Calculated results with some random noise added

approximate HSE06 gives the 1NN complex of Ti at a site normally held by Hf with Si substituting for Hf in monoclinic HfO2 a -1/-2 level relative to the VBM of 5.05 eV.